Estimates for ideal, clean interfaces

Compound; Method; Remark; Ideal work of separation [J m⁻²]
film of rhombohedral Ti₈C₅ (011̄2) on tetragonal NbIr (110); estimated r²SCAN+rVV10; -; 4.25
V(110) on Li2O(111) (antifluorite structure); estimated r²SCAN+rVV10; this method failed a lab check: a work of adhesion's change between two substrates; 0.75
Fd-3m Bi2Ir2O7(100) on Pm-3m MgAu(100); estimated r²SCAN+rVV10; -; 3.24
Pm-3m TiIr3(110) on P63/mmc Hf(10-11); estimated r²SCAN+rVV10; -; 6.21
film of cubic TiN (100) on cubic VIr₃ (100); estimated r²SCAN+rVV10; -; 3.32
Nb (110) in contact with SnO₂ (101); estimated r²SCAN+rVV10; this method failed a lab check: a work of adhesion's change between two substrates; 4.03
Pm-3m TmAu(100) on R-3m NaHoS2(10-14); estimated r²SCAN+rVV10; this method failed a lab check: work of separation; 1.63
film of cubic Nb (111) on hexagonal YGa₂ (0001); estimated r²SCAN+rVV10; -; 3.16
I4/mmm TiAl3(001) on Fm-3m Ir(111); estimated r²SCAN+rVV10; -; 5.32
Pm-3m HoRh(110) on R-3m As(0001); estimated r²SCAN+rVV10; -; 1.91
film of cubic PrHg (100) on hexagonal Ru₇B₃ (0001); estimated r²SCAN+rVV10; -; 4.2
film of trigonal Ta₂C (0001) on orthorhombic Cu₃Al (001); estimated r²SCAN+rVV10; -; 4.23